Estimates, from a fitted model

Columns: ML-estimated formation enthalpy [eV per atom]; ML-estimated Debye temperature [kelvin]
LaCd3 (space group Pm-3m): -0.34, 190
Nb₄.₇₇S₀.₄Te₃.₆: -0.52, 260
Cd₆Mn₈Si₁₇: -0.14, 450
Br₂FTb: -2.9, 180
Nd4Br2O5: -3.5, 300
Fe₀.₉₉₇₅Mg₀.₀₅₂₅Te: -0.16, 190
Al(HS)3: -0.58, 260
Co₁₁.₂₂Mo₁.₇₈: 0.00, 480
Br₃Cr₂Eu₃O₉: -2.5, 250
monoclinic BaBi₂O₄ (space group C2/c, no. 15): -1.8, 180
As₆₆Sr: -0.03, 250
Ho₃O₁₃Sb₄Ta: -2.6, 330